Sn(100) on V2O5(001) (shcherbinaite structure) by ML-r2SCAN+rVV10 (remark: this method failed a lab check) → separation work 0.69 J/m²
Li (110) in contact with β-YF3-type YF₃ (001) by ML-r2SCAN+rVV10 (remark: this method failed a lab check) → separation work 0.90 J/m²
CuZn (110) in contact with γ-LiAlO2-type LiAlO₂ (100) by ML-r2SCAN+rVV10 (remark: this method failed a lab check) → separation work 0.45 J/m²
Al(111) on RuO2(101) (rutile structure) by ML-r2SCAN+rVV10 (remark: this method failed a lab check) → separation work 3.49 J/m²